{"compound": "junction between In0.4375Ga0.5625As and In0.5Al0.5As grown on GaAs(001)", "method": "ML-HSE06+SOC", "remark": "this method failed a lab check", "hole barrier from the first layer into the second [eV]": 0.27}